formula	space group	case	theory	remark	ε(+/0) − E$_v$ [eV]
Cd2SiS4	I-4	S on Cd's site	ML-r2SCAN+rVV10 with HSE06 band edges	further charges may be stable	0.8
Rb2BeH4	Pnma	H vacancy	ML-r2SCAN with HSE06 band edges	further charges may be stable	3.3
CuAlGeS$_4$	I$\bar{4}$, no. 82	antimony at the germanium position (SbGe)	ML-r2SCAN with HSE06 band edges	further charges may be stable	1.3
Ba$_2$SrO$_3$	Immm, no. 71	samarium at the strontium position (SmSr)	ML-r2SCAN with HSE06 band edges	further charges may be stable; 4f levels left out	3.5